However they are worded, all statements below give machine-learned estimates of the named method's results, not calculations or measurements. Some random noise has been added.

Next is anatase TiO2 containing one P atom in place of a host O atom and one Cl atom in an interstitial position as nearest neighbours, where surrogate HSE06 puts the pairing energy (isolated neutral defects minus neutral pair, positive if bound) at about 2.35 eV.
For Cl on the S sublattice in the first coordination shell of H at a site normally held by S in monolayer WS2, we find the surrogate HSE06 defect-pair binding energy (all species neutral, positive for attraction) to be about 1.71 eV.
According to surrogate HSE06, the pair dissociation energy (energy needed to split the neutral pair into isolated neutral defects) for GeO2 (P3121) containing one Nb atom in an interstitial position and a single O vacancy as nearest neighbours equals 2.87 eV.
In the surrogate r2SCAN description of the Co(0001)/X2 oxyorthosilicate-type Y2SiO5(-111) interface after the addition of an amount of O equivalent to 0.56 ML (remark: not checked against measurements), the relaxed work of separation (cost per unit area of detaching the film, with the impurity on the more favourable face) is about 0.72 J/m2.
Modelling In on the Si sublattice at the junction of Pb and Si(110) (remark: an idealized interface) with surrogate r2SCAN, one finds that the segregation energy (best interface site versus semiconductor bulk, negative values favour pile-up) is -1.3 eV.
Next is the Cd/Si(110) heterointerface hosting the N-on-Si substitution (remark: an idealized interface), where surrogate r2SCAN puts the segregation energy per atom (most stable interface position minus a position inside the semiconductor) at about -2.3 eV.
